Values estimated by a neural network for possibly hypothetical materials

Ag2CuPO4 (Ibam), at 300 K by ML-r2SCAN → median speed (heat carriers) 1.62 km/s
Ca3C3Te (I41/amd, No. 141), absolute temperature 300 K by ML-r2SCAN → median speed (heat carriers) 2.70 km/s
MgZrV2O6 (P1, No. 1), absolute temperature 300 K by ML-r2SCAN → median speed (heat carriers) 4.02 km/s
AgPr2(CN2)2F3 (C2/c, No. 15), absolute temperature 300 K by ML-r2SCAN → median speed (heat carriers) 2.31 km/s
CuYFe4S8 (P3), at 300 K by ML-r2SCAN → median speed (heat carriers) 2.33 km/s
Y2Po3 (C2/m), at 300 K by ML-r2SCAN+rVV10 → median speed (heat carriers) 1.41 km/s
TlAsSe3 (P21, No. 4), absolute temperature 300 K by ML-r2SCAN+rVV10 → median speed (heat carriers) 1.057 km/s
Ba3GaRhO6 (R-3c, No. 167), absolute temperature 300 K by ML-r2SCAN → median speed (heat carriers) 2.68 km/s